Calculated results with some random noise added

## bixbyite In2O3 (Ia-3), Mg on In's site next to Mg on In's site
approximate DFT-HSE06 results
transition level above valence band (0/-2): 1.26 eV

## h-BN (P63/mmc), vacancy of N next to interstitial H
approximate DFT-HSE06 results
transition level above valence band (0/-1): 5 eV

## zinc-blende indium monophosphide (F-43m), zinc–vacancy defect pair (Zn_{In}–Vac_{P})
approximate DFT-HSE06 results
transition level above valence band (+2/0): 0.31 eV

## monoclinic zirconium(IV) oxide (P21/c), nitrogen–niobium defect pair (N_{O}–Nb_{Zr})
approximate DFT-HSE06 results
transition level above valence band (+3/0): 1.3 eV

## alpha-Al2O3 (R-3c), Ti on Al's site next to Zr on Al's site
approximate DFT-HSE06 results
transition level above valence band (-1/-2): 7.54 eV

## 4H-carborundum (P63mc), chlorine–fluorine defect pair (Cl_{C}–F_{i})
approximate DFT-HSE06 results
transition level above valence band (+2/+1): 1.94 eV

## beta-trisilicon tetranitride, oxygen–hydrogen defect pair (O_{N}–H_{i})
approximate DFT-HSE06 results
remark: the host may rearrange around O_N–H_i(0)
transition level above valence band (+2/0): 1.42 eV

## InGaZnO4 (P2/m), Si on Ga's site next to a vacancy of O, an ordered alloy
approximate DFT-HSE06 results
transition level above valence band (+3/+1): 2.74 eV

## α-quartz germanium(IV) oxide, hafnium–yttrium defect pair (Hf_{Ge}–Y_{Ge})
approximate DFT-HSE06 results
remark: Hf_Ge–Y_Ge(0) is lower with its parts further apart; Hf_Ge–Y_Ge(-1) is lower with its parts further apart
transition level above valence band (0/-1): 2.48 eV

## o-hafnium(IV) oxide (Pca21), nitrogen–hydrogen defect pair (N_{O}–H_{i})
approximate DFT-HSE06 results
remark: the host may rearrange around N_O–H_i(+6); N_O–H_i(+6) may not be converged
transition level above valence band (+6/+4): 1.72 eV

## hafnium(IV) silicate (I41/amd), lanthanum–hydrogen defect pair (La_{Hf}–H_{i})
approximate DFT-HSE06 results
transition level above valence band (+2/+1): -0.19 eV

## cubic scandium sesquioxide (Ia-3), vacancy–hydrogen defect pair (Vac_{Sc}–H_{i})
approximate DFT-HSE06 results
transition level above valence band (0/-2): 1.17 eV

## periclase (magnesium monoxide), aluminum–boron defect pair (Al_{Mg}–B_{Mg})
approximate DFT-HSE06 results
remark: Al_Mg–B_Mg can rearrange into a lower defect
transition level above valence band (+2/+1): 5.29 eV

## elemental silicon-I, platinum–lithium defect pair (Pt_{Si}–Li_{i})
approximate DFT-HSE06 results
remark: at or just beyond a band edge in HSE06
transition level above valence band (+2/+1): -0.12 eV

## wurtzite aluminium nitride, beryllium–vacancy defect pair (Be_{Al}–Vac_{Al})
approximate DFT-HSE06 results
remark: Be_Al–v_Al can rearrange into a lower defect
transition level above valence band (-1/-2): 2.42 eV

## wurtzite gallium mononitride, lithium–zinc defect pair (Li_{Ga}–Zn_{Ga})
approximate DFT-HSE06 results
remark: the host may rearrange around Li_Ga–Zn_Ga(+1); a lower state of Li_Ga–Zn_Ga(+1) may be missing; the host may rearrange around Li_Ga–Zn_Ga(0)
transition level above valence band (+1/0): 0.39 eV

## cubic Y2O3 (Ia-3), Ge on Y's site next to Zr on Y's site
approximate DFT-HSE06 results
transition level above valence band (+2/0): 3.5 eV

## cubic diamond (carbon), phosphorus–phosphorus defect pair (P_{C}–P_{C})
approximate DFT-HSE06 results
remark: P_C–P_C(0) has rearranged away from the named sites; the host may rearrange around P_C–P_C(0); P_C–P_C(-1) has rearranged away from the named sites; the host may rearrange around P_C–P_C(-1)
transition level above valence band (0/-1): 4.17 eV